These calculated values have been blurred a little, so none is exact

1. 2H-molybdenum(IV) sulfide [P6<sub>3</sub>/mmc, #194], Se-Re pair (Se<sub>S</sub>–Re<sub>Mo</sub>): approximate HSE06 (remark: the donor level of Re_Mo is probably too deep) binding energy (positive if they attract) (Re_Mo(+1) + Se_S(0) → Re_Mo–Se_S(+1)) 0.26 eV
2. alpha-aluminium oxide [R-3c, #167], vacancy-Zn pair (V<sub>O</sub>–Zn<sub>Al</sub>): approximate HSE06 transition level above valence band (+2/+1) -0.01 eV
3. 4H-carborundum [P6<sub>3</sub>mc, #186], F-Sc pair (F<sub>i</sub>–Sc<sub>Si</sub>): approximate HSE06 transition level above valence band (0/-2) 2.06 eV
4. carbon [Fd-3m, #227], S-As pair (S<sub>C</sub>–As<sub>C</sub>): approximate HSE06 (remark: As_C–S_C(+1) has rearranged away from the named sites; the host may rearrange around As_C–S_C(+1); As_C–S_C(0) has rearranged away from the named sites; the host may rearrange around As_C–S_C(0)) transition level below conduction band (+1/0) 2.79 eV
5. m-hafnium dioxide, Li-Ti pair (Li<sub>i</sub>–Ti<sub>Hf</sub>): approximate HSE06 binding energy (positive if they attract) (Ti_Hf(-2) + Li_i(+1) → Ti_Hf–Li_i(-1)) 1.62 eV
6. gallium monoarsenide, vacancy-Zn pair (V<sub>Ga</sub>–Zn<sub>Ga</sub>): approximate HSE06 (remark: Zn_Ga–v_Ga can rearrange into a lower defect; v_Ga can rearrange into a lower defect) binding energy (positive if they attract) (Zn_Ga(-1) + v_Ga(-1) → Zn_Ga–v_Ga(-2)) -0.04 eV
7. diamond cubic Si [Fd-3m], In on Si's site next to a vacancy of Si: approximate HSE06 binding energy (positive if they attract) (between neutral defects) 2.78 eV
8. β-gallia [C2/m, #12], Li-Li pair (Li<sub>Ga</sub>–Li<sub>Ga</sub>): approximate HSE06 (remark: Li_Ga–Li_Ga(-4) may not be converged) transition level above valence band (-3/-4) 2.99 eV
9. bixbyite In2O3 [Ia-3], Hf on In's site next to a vacancy of O: approximate HSE06 binding energy (positive if they attract) (Hf_In(+1) + v_O(+1) + e⁻ → Hf_In–v_O(+1)) -0.95 eV
10. monoclinic zirconium oxide, In hopping between interstitial positions, q = +3: approximate HSE06 migration barrier (within the (-1 0 2) plane) 2.01 eV
11. alpha-quartz SiO2 [P3221], Hf on Si's site next to a vacancy of Si: approximate HSE06 (remark: a lower state of Hf_Si–v_Si(+1) may be missing; Hf_Si–v_Si can rearrange into a lower defect) transition level above valence band (+1/0) 1.79 eV
12. gallium monophosphide, vacancy-assisted diffusion of substitutional Ca on Ga sites, q = -4: approximate r2SCAN (remark: The guest and the vacancy have formal charges of one sign, so they may repel, and be kept together only by the definition; The r2SCAN search in 216 sites also met a path whose top is at only about 1.9 eV) migration barrier (in all three dimensions) 2.86 eV
13. rhombohedral yttrium oxide fluoride, vacancy-assisted diffusion of substitutional Hf on Y sites, q = -2: approximate r2SCAN migration barrier (within the (0 0 1) plane) 2.97 eV
14. cubic BAs [F-43m], C on As's site next to a vacancy of B: approximate HSE06 binding energy (positive if they attract) (C_As(-1) + v_B(0) → C_As–v_B(-1)) 0.4 eV
15. C-type yttrium(III) oxide, Ge-Al pair (Ge<sub>Y</sub>–Al<sub>Y</sub>): approximate HSE06 binding energy (positive if they attract) (between neutral defects) 0.36 eV
16. romarchite (tin(II) oxide), Y-K pair (Y<sub>Sn</sub>–K<sub>Sn</sub>): approximate HSE06 binding energy (positive if they attract) (between neutral defects) 0.65 eV
17. rhombohedral perovskite lanthanum aluminum oxide, H-Mg pair (H<sub>i</sub>–Mg<sub>Al</sub>): approximate HSE06 binding energy (positive if they attract) (Mg_Al(-1) + H_i(+1) → Mg_Al–H_i(0)) 0.37 eV
18. aluminium nitride, Mg-Ge pair (Mg<sub>Al</sub>–Ge<sub>Al</sub>): approximate HSE06 binding energy (positive if they attract) (Ge_Al(+1) + Mg_Al(0) → Ge_Al–Mg_Al(+1)) 0.57 eV
19. zinc telluride, zinc divacancy (V<sub>Zn</sub>–V<sub>Zn</sub>): approximate HSE06 (remark: v_Zn–v_Zn can rearrange into a lower defect) binding energy (positive if they attract) (v_Zn(-2) + v_Zn(-2) → v_Zn–v_Zn(-4)) -1.34 eV
20. anatase TiO2 [I41/amd], Al on Ti's site next to N on O's site: approximate HSE06 binding energy (positive if they attract) (Al_Ti(-1) + N_O(+2) → Al_Ti–N_O(+1)) 0.93 eV
21. ordered Hf<sub>0.5</sub>Zr<sub>0.5</sub>O<sub>2</sub> [Pc, #7], Ta-La pair (Ta<sub>Hf</sub>–La<sub>Hf</sub>), ordered alloy: approximate HSE06 (remark: some electrons of La_Hf–Ta_Hf(-3) may be the host's own; some electrons of La_Hf–Ta_Hf(-4) may be the host's own) transition level above valence band (-3/-4) 5.14 eV
22. gallium mononitride, N-As pair (N<sub>i</sub>–As<sub>N</sub>): approximate HSE06 binding energy (positive if they attract) (Fermi level at mid-gap) -0.33 eV
23. Si2N2O [Cmc21], Ta migration by the interstitial mechanism, orthorhombic, charge +2, unpaired electrons: 3: approximate r2SCAN migration barrier (along [0 0 1]) 1.06 eV
24. hafnon (hafnium(IV) silicate), N-F pair (N<sub>O</sub>–F<sub>O</sub>): approximate HSE06 (remark: F_O–N_O(+5) may not be converged; the host may rearrange around F_O–N_O(+5)) binding energy (positive if they attract) (F_O(+1) + N_O(+4) → F_O–N_O(+5)) -1.59 eV